Machine-learning estimates, not calculations

triclinic Bi4O7(010) deposited on trigonal CaCd2As2(0001) by ML-estimated r2SCAN+rVV10 → work of separation W_sep 0.66 J m⁻²